Surrogate-model predictions

With estimated HSE06, we obtain for an interstitial nitrogen atom neighboring substitutional silicon on the hafnium site in polar orthorhombic hafnium dioxide [Pca21, no. 29] a complex binding energy (energy released on pairing) for (Si(Hf)–N(i))^{2+} formed from Si(Hf)^{0} + N(i)^{2+} of 1.8 eV. With estimated HSE06, we obtain for an interstitial iron atom neighboring substitutional silicon on the gallium site in α-gallium(III) nitride a complex binding energy (energy released on pairing) for Fermi energy at mid-gap of -0.5 eV. Calculations on substitutional tellurium neighboring substitutional palladium in diamond cubic elemental silicon [Fd-3m, no. 227] with ML-HSE06 yield a complex binding energy (energy released on pairing) for neutral defects of 1.65 eV.